Estimates from a network trained on simulations for possibly hypothetical materials.

| Formula | Theory | Remark | Vt shift [V] |
|---|---|---|---|
| amorphous SiO₂/HfO₂ stack with a layer of bismuth oxide at a cation areal density of 3.6×10¹⁴ cm⁻² | ML-r2SCAN | a learned potential made the glass; this method failed a lab check; the HfO2 is largely crystalline | -0.719 |
| amorphous SiO2/HfO2 with an oxide layer of 50% Ag and 50% V | ML-r2SCAN | a learned potential made the glass; this method failed a lab check; the HfO2 is largely crystalline | -0.616 |
| amorphous SiO2/HfO2 with an oxide layer of 50% Ag and 50% Mo | ML-r2SCAN | a learned potential made the glass; this method failed a lab check; the HfO2 is largely crystalline | -0.678 |
| amorphous SiO₂–HfO₂ dielectric stack whose Ba–La–O interlayer contains 3.6×10¹⁴ cations per square centimetre (50% Ba and 50% La) | ML-r2SCAN | a learned potential made the glass; this method failed a lab check; the HfO2 is largely crystalline | -1.063 |